| Crystal | Space group | Theory | Remark | Result |
|---|---|---|---|---|
| crystalline NiPt in contact with ZrO2, interfacial oxygen 4.5 nm⁻² | - | ML-r2SCAN | a learned potential made the glass; this method failed a lab check | gate electrode EWF 5.59 eV |
| RuTa3Sc2 | P6_3/mmc | ML-PBEsol | - | B_0 150 GPa |
| Ir3Y on amorphous HfO2 | - | ML-r2SCAN | a learned potential made the glass; this method failed a lab check | gate electrode EWF 3.95 eV |
| 1L PbI2 in contact with AuIn2(111) | - | ML-r²SCAN+rVV10 with HSE06 band edges | this method failed a lab check | n-type barrier height -0.10 eV |